Approximate values from a learned model for materials that may not exist (not first-principles results).

With ML-r²SCAN+rVV10, we obtain for PaOI3 [C2/m] a shear modulus of 10.0 GPa. With ML-r2SCAN, we obtain for Y2ScN3 [C2/m] a shear modulus of 137 GPa. Calculations on MoSbS4 [P2_1/c] with ML-r²SCAN+rVV10 yield a shear modulus of 21.5 GPa. Calculations on Br10F8BiCl3N2 [P-1] with ML-r²SCAN+rVV10 yield a shear modulus of 5.4 GPa.